Machine-learning estimates for known or invented materials (not first-principles results)

When Ag3AsS4 (I-42m) is calculated with ML-r2SCAN (remark: without LO-TO splitting), the highest zone-center phonon frequency is 363 cm⁻¹.

When ZrP2S6 (P42/m) is calculated with ML-r2SCAN (remark: without LO-TO splitting), the highest zone-center phonon frequency is 624 cm⁻¹.

We ran ML-r2SCAN on Zn2Rh (I4/mmm) (remark: without LO-TO splitting) and found that its highest zone-center phonon frequency is 235 cm⁻¹.

We ran ML-r2SCAN on TeSnS (P21/c) (remark: without LO-TO splitting) and found that its highest zone-center phonon frequency is 331 cm⁻¹.

When TiPtAs (Pnma) is calculated with ML-r2SCAN (remark: without LO-TO splitting), the highest zone-center phonon frequency is 274 cm⁻¹.

We ran ML-r2SCAN on Ti3Cu2Ag4Hg3S12 (P-42m) (remark: without LO-TO splitting) and found that its highest zone-center phonon frequency is 423 cm⁻¹.

When Nd2HfO5 (Pnma) is calculated with ML-r2SCAN (remark: without LO-TO splitting), the highest zone-center phonon frequency is 751 cm⁻¹.

We ran ML-r2SCAN+U+rVV10 on Sr4Co3O8Cl2 (I4/mmm) (remark: without LO-TO splitting) and found that its highest zone-center phonon frequency is 668 cm⁻¹.

When Pt2Zn3 (P-3m1) is calculated with ML-r2SCAN (remark: without LO-TO splitting), the highest zone-center phonon frequency is 206 cm⁻¹.

We ran ML-r2SCAN on SrGe2O5 (Cmce) (remark: without LO-TO splitting) and found that its highest zone-center phonon frequency is 901 cm⁻¹.

When CaSr3Mn4O12 (Fd-3m) is calculated with ML-r2SCAN+U (remark: without LO-TO splitting), the highest zone-center phonon frequency is 767 cm⁻¹.

When ZnAu2O4 (I41/amd) is calculated with ML-r2SCAN (remark: without LO-TO splitting), the highest zone-center phonon frequency is 652 cm⁻¹.

We ran ML-r2SCAN on BaSrSi2Au4S8 (P21/c) (remark: without LO-TO splitting) and found that its highest zone-center phonon frequency is 541 cm⁻¹.

We ran ML-r2SCAN on MgMnCr4S8 (F-43m) (remark: without LO-TO splitting) and found that its highest zone-center phonon frequency is 381 cm⁻¹.

When Sr4HfO6 (R-3c) is calculated with ML-r2SCAN (remark: without LO-TO splitting), the highest zone-center phonon frequency is 625 cm⁻¹.

When Sr3Hf2VO9 (C2/m) is calculated with ML-r2SCAN+U (remark: without LO-TO splitting), the highest zone-center phonon frequency is 857 cm⁻¹.

When Ta5AlSn2 (I4/mcm) is calculated with ML-r2SCAN (remark: without LO-TO splitting), the highest zone-center phonon frequency is 375 cm⁻¹.

When TlSc(AsO4)2 (C2/m) is calculated with ML-r2SCAN+U (remark: without LO-TO splitting), the highest zone-center phonon frequency is 946 cm⁻¹.

We ran ML-r2SCAN on Th3InCrS7 (P-1) (remark: without LO-TO splitting) and found that its highest zone-center phonon frequency is 330 cm⁻¹.

When SnHf3O8 (Immm) is calculated with ML-r2SCAN (remark: without LO-TO splitting), the highest zone-center phonon frequency is 774 cm⁻¹.

When CaCd2O3 (Imm2) is calculated with ML-r2SCAN+rVV10 (remark: without LO-TO splitting), the highest zone-center phonon frequency is 487 cm⁻¹.

We ran ML-r2SCAN on CaY7In5Rh21W14 (P6/mmm) (remark: without LO-TO splitting) and found that its highest zone-center phonon frequency is 292 cm⁻¹.

We ran ML-r2SCAN on Pd6Cu5Si (Cmmm) (remark: without LO-TO splitting) and found that its highest zone-center phonon frequency is 292 cm⁻¹.

We ran ML-r2SCAN on K2AcNpO6 (P21/c) (remark: without LO-TO splitting) and found that its highest zone-center phonon frequency is 733 cm⁻¹.